Surrogate-model predictions

beta-Ga2O3 in C2/m, B–Cr complex (B_Ga–Cr_i); ML-predicted DFT-HSE06 (remark: shallow levels aren't counted); (2+/1+) level's depth below the conduction band minimum 1.26 eV
zinc-blende InP in F-43m, B on In's site next to C on P's site; surrogate DFT-HSE06; complex binding energy (positive if bound) for neutral defects -0.23 eV
zinc-blende GaAs in F-43m, Ge on Ga's site next to Mo on Ga's site; ML-predicted DFT-HSE06; complex binding energy (positive if bound) for Ge_Ga (q = +1) + Mo_Ga (q = 0) ⇌ (Ge_Ga-Mo_Ga) (q = +1) 0.03 eV
AlN, Y–O complex (Y_Al–O_i); surrogate DFT-HSE06; complex binding energy (positive if bound) for Fermi level at the valence band maximum 0.47 eV
ordered Hf0.5Zr0.5O2 in Pc, Al–B complex (Al_Zr–B_Zr), ordered alloy structure; ML-DFT-HSE06; complex binding energy (positive if bound) for neutral defects 1.24 eV
zinc-blende BN, La–vacancy pair moving on the B sublattice, q=-3; ML-estimated DFT-r2SCAN; migration barrier 3.98 eV
alpha-quartz GeO2, Hf–Fe complex (Hf_Ge–Fe_i); ML-predicted DFT-HSE06; complex binding energy (positive if bound) for Hf_Ge (q = 0) + Fe_i (q = +1) ⇌ (Hf_Ge-Fe_i) (q = +1) 0.22 eV
monoclinic ZrO2 in P21/c, Be on Zr's site next to interstitial Li; surrogate DFT-HSE06 (remark: shallow levels aren't counted); (1+/1-) level relative to the valence band maximum 1.19 eV
baddeleyite-type HfO2, N–Na complex (N_i–Na_i); estimated DFT-HSE06; complex binding energy (positive if bound) for N_i (q = -1) + Na_i (q = +1) ⇌ (N_i-Na_i) (q = 0) 0.59 eV
Ge, diffusion of interstitial Re, q=0; ML-DFT-HSE06; migration barrier 1.02 eV
alpha-Al2O3, Li–Mg complex (Li_Al–Mg_Al); surrogate DFT-HSE06; complex binding energy (positive if bound) for neutral defects 0.87 eV
Si, Ag–N complex (Ag_Si–N_Si); surrogate DFT-HSE06; complex binding energy (positive if bound) for Ag_Si (q = 0) + N_Si (q = 0) ⇌ (Ag_Si-N_Si) (q = 0) 1.88 eV
diamond (C), Ba–H complex (Ba_C–H_i); estimated DFT-HSE06; complex binding energy (positive if bound) for Ba_C (q = 0) + H_i (q = +1) ⇌ (Ba_C-H_i) (q = +1) 3.65 eV
molybdenite (MoS2) in P63/mmc, Sc–Fe complex (Sc_Mo–Fe_i); ML-DFT-HSE06; complex binding energy (positive if bound) for Sc_Mo (q = -2) + Fe_i (q = +1) ⇌ (Sc_Mo-Fe_i) (q = -1) 1.22 eV
hcp Co, Cr–vacancy pair moving on the Co sublattice; ML-estimated DFT-r2SCAN; migration barrier 0.78 eV
rutile SnO2 in P42/mnm, Ga on O's site next to interstitial Li; estimated DFT-HSE06 (remark: shallow levels aren't counted); (4+/2+) level relative to the valence band maximum 1.46 eV
wurtzite ZnO in P63mc, C on O's site next to interstitial Fe; ML-predicted DFT-HSE06 (remark: shallow levels aren't counted); (2+/1+) level relative to the valence band maximum 1.4 eV
MgO, Be–Ga complex (Be_Mg–Ga_Mg); ML-estimated DFT-HSE06; complex binding energy (positive if bound) for neutral defects 0.48 eV
4H-SiC, Na–vacancy pair moving on the C sublattice, q=+1; ML-DFT-HSE06; migration barrier 4.71 eV
GaN, Li–Sn complex (Li_Ga–Sn_Ga); ML-predicted DFT-HSE06 (remark: shallow levels aren't counted); (1+/0) level relative to the valence band maximum 0.22 eV
2H-WS2, Ca–Cr complex (Ca_W–Cr_i); surrogate DFT-HSE06; complex binding energy (positive if bound) for Fermi level in the middle of the gap 2.12 eV
ceria (CeO2) in Fm-3m, As–Si complex (As_O–Si_Ce); ML-estimated DFT-HSE06 (remark: shallow levels aren't counted); (1+/1-) level relative to the valence band maximum 2.22 eV
CuAu-type In0.5Ga0.5As, Sc–W complex (Sc_Ga–W_Ga), ordered alloy structure; surrogate DFT-HSE06; complex binding energy (positive if bound) for Sc_Ga (q = 0) + W_Ga (q = +1) ⇌ (Sc_Ga-W_Ga) (q = +1) 0.05 eV
SnO in P4/nmm, Fe migration by the interstitial mechanism, tetragonal, charge 0; surrogate DFT-r2SCAN; migration barrier 0.69 eV
zircon (ZrSiO4), K–Sn complex (K_Si–Sn_Zr); estimated DFT-HSE06; complex binding energy (positive if bound) for K_Si (q = +2) + Sn_Zr (q = 0) ⇌ (K_Si-Sn_Zr) (q = +2) 0.69 eV
bixbyite In2O3 in Ia-3, Cl on O's site next to S on O's site; ML-DFT-HSE06; complex binding energy (positive if bound) for Cl_O (q = +1) + S_O (q = +2) ⇌ (Cl_O-S_O) (q = +3) -0.38 eV
GaP, Cu–O complex (Cu_i–O_i); ML-estimated DFT-HSE06; complex binding energy (positive if bound) for Cu_i (q = -1) + O_i (q = 0) ⇌ (Cu_i-O_i) (q = -1) 0.28 eV
AlAs, C–Cu complex (C_As–Cu_i); ML-DFT-HSE06; complex binding energy (positive if bound) for C_As (q = -1) + Cu_i (q = +1) ⇌ (C_As-Cu_i) (q = 0) 0.64 eV
InGaZnO4 in P2/m, Ge–N complex (Ge_Zn–N_i), ordered alloy structure; ML-predicted DFT-HSE06 (remark: shallow levels aren't counted); (3+/2+) level's depth below the conduction band minimum 2.12 eV
anatase TiO2, Sn–Y complex (Sn_Ti–Y_Ti); ML-estimated DFT-HSE06; complex binding energy (positive if bound) for Fermi level in the middle of the gap -0.06 eV
α-quartz SiO2, N–Na complex (N_O–Na_Si); ML-predicted DFT-HSE06 (remark: shallow levels aren't counted); (1+/0) level relative to the valence band maximum 1.92 eV
rock-salt TiC, Zn–vacancy pair moving on the Ti sublattice; surrogate DFT-r2SCAN; migration barrier 4.85 eV